Surrogate-model predictions

compound, theory, remark, W_sep [J/m²]
hexagonal ZrNi3 (10-10)/orthorhombic SnS (100) stack, estimated r2SCAN+rVV10, this method failed a lab check: work of separation, 1.97
cubic Mo3Si (110)/orthorhombic ZnSb (010) stack, estimated r2SCAN+rVV10, this method failed a lab check: work of separation, 3.2
Fe(110) on ZnTiO3(10−14) (ilmenite structure), estimated r2SCAN+rVV10, this method failed a lab check: a work of adhesion's change between two substrates, 1.82
cubic ScPt (111)/hexagonal CrSb (0001) stack, estimated r2SCAN+rVV10, -, 2.1
cubic LaMg (100)/body-centered cubic W (100) stack, estimated r2SCAN+rVV10, -, 3.03
cubic PbTe (100)/sillenite-type Bi12SiO20 (100) stack, estimated r2SCAN+rVV10, -, 0.65
P-3m1 Ba5Nb4O15(0001) on R-3m Sb2Te3(0001), estimated r2SCAN+rVV10, -, 0.32
cubic CoSi2 (111)/face-centered cubic Pt (100) stack, estimated r2SCAN+rVV10, -, 4.5
C2/m Ni3Sn4(20-1) on Pmmn TaNi3(010), estimated r2SCAN+rVV10, -, 3.56
Al-terminated 211 MAX-structured Ta2AlC (0001) covered by Ce (001), estimated r2SCAN+rVV10, "this method has passed no lab check, and failed one on pairs that react", 2.73
Fm-3m Rh2P(111) on C2/m As2Te3(100), estimated r2SCAN+rVV10, this method failed a lab check: work of separation, 1.01
I-42m Cu2CdSiTe4(103) on Pmn21 Cu2ZnSiS4(010), estimated r2SCAN+rVV10, -, 0.31